Values estimated by a neural network (not simulated directly):

1. GaSiTi2 (space group No. 225): ML-r2SCAN free-carrier plasma frequency 4.81 eV
2. LuZr2Mn2Re2Si2 (space group Cm): ML-r2SCAN predicted Eg 0.00 eV
3. KLaS4Ti (space group No. 11), (10-1) facet, from the bulk band edges: ML-r2SCAN+rVV10 valence band maximum below the vacuum level 5.24 eV
4. In (space group I41/amd), dilute Mo solute: ML-r2SCAN enthalpy of solution from the pure element 2.12 eV